Estimates, from a fitted model

Columns: ML-estimated band gap energy [eV]; ML-estimated Debye temperature [kelvin]
P2Pb2CO3, 2.31 198
Rb2SrGeS4, 3.65 208
Sn0.2Ge0.8Se, 1.01 207
Cu0.66Ag0.34In5S8 (Fd-3m), 1.42 258
Al1.2In0.8S3, 3.14 291
NaGaSi3Te8, 1.30 163
CaGeCu2Se4, 1.82 239
SrCuMn4O10, 1.20 479
Sn2Mo3S7Br10, 1.72 145
BaGa2O4, 4.99 356
PbBr1.97I0.03 (#62), 3.71 110
LaCrO2.45N0.55, 1.70 485
KMg0.95Ca0.05BO3 (#198), 5.98 477
SrSi0.2Ge1.8B2O8 (#62), 5.61 526
Rb2Bi3TeSe3Br9, 1.84 122
NbCl0.5F4.5, 4.72 205
BaGa30Te46, 1.14 190
Ba3BNO3, 2.84 246
Ga2Se2.94O0.06, 2.23 240
HgSb2Se4, 1.05 145
CsZr0.66W1.34O6, 3.55 295
Eu1.83Ta14.25Nb0.75O32, 0.31 398
Sr4Mg(ReO6)2, 2.48 395
NdDy2SbO7, 4.62 456